Estimates, from a fitted model

Columns: ML-estimated linear thermal expansion coefficient [10⁻⁶ K⁻¹]; ML-estimated bulk modulus B [GPa]; ML-estimated formation enthalpy [eV/at.]
CuSi3, 6.9, 105, -0.01
calcium ytterbium carbide CaYb2C2, 12, 77, -0.42
calcium iron lanthanum oxide Ca4FeLa3O10, 12, 122, -3.3
Sr3Fe2Si3O12, 7.2, 136, -3.0
Zn2.89Si0.11O4, 7.1, 138, -1.6
beryllium tantalum arsenide Be2TaAs3, 6.3, 96, -0.35
beryllium dysprosium oxide Be3Dy2O6, 8, 164, -3.5
intermetallic CoMn12, 17, 116, -0.07
K4AuBr3O11, 45, 22.0, -0.75
Ge3Rh, 12, 125, -0.25
Ge2Ir3, 9, 244, -0.26
LaB0.43Mg0.57O3, 10, 142, -3.4
calcium aluminum phosphide Ca3Al4P6, 9, 68, -1.1
GaSb0.4As0.6, 6.3, 67, -0.32
Ni7I6H4O24 [P-1, triclinic], 18, 53, -0.9
intermetallic Mn2.4In0.25Ga0.75, 17, 96, -0.15